These calculated values have been blurred a little, so none is exact.

For reference, the approximate r2SCAN+rVV10 with HSE06 band edges valence band offset Ev(WS2) − Ev(ScOBr) for the 2D heterostructure ScOBr/WS2 (remark: this method failed a lab check: barrier for holes) is 2.1 eV.
The approximate HSE06 hybrid DFT (-1 0 2) in-plane migration barrier for Mg_i migration in monoclinic HfO2 (P21/c, 2+ charge state) is 2.86 eV.
The approximate r2SCAN meta-GGA prediction for the trap level Et − Ev (−2/−1) of the Li_i-Sr_Hf complex in m-HfO2 (remark: at or just beyond a band edge in HSE06) is about 5.07 eV.
The entry for the V_Ga-W_In complex in ZnGaInO4 (P2/m, chemically ordered alloy) (remark: W_In–v_Ga(0) can rearrange into a lower defect; W_In–v_Ga can rearrange into a lower defect; the host may rearrange around v_Ga(0); v_Ga can rearrange into a lower defect) records the approximate HSE06 hybrid DFT binding energy (neutral defects, energy released on pairing) as about 5.7 eV.
Property: conduction band offset Ec(LaScO3) − Ec(LaLuO3); system: LaLuO3/LaScO3 on BaSnO3(001) (remark: this method failed a lab check: barrier for electrons); approximate dielectric-dependent hybrid with spin–orbit coupling value: about -1.00 eV.
Note on a C_O center in ZrHfO4 (Pc, chemically ordered alloy) (remark: the host may rearrange around C_O(+4)): trap depth Ec − Et (+3/+4) with approximate HSE06 hybrid DFT is about 3.1 eV.
Using approximate HSE06 hybrid DFT, we find that the trap level Et − Ev (−4/−3) for the V_Ge-Si_Ge complex in tetragonal GeO2 (remark: Si_Ge–v_Ge(-4) may not be converged; Si_Ge–v_Ge can rearrange into a lower defect) is about 2.49 eV.
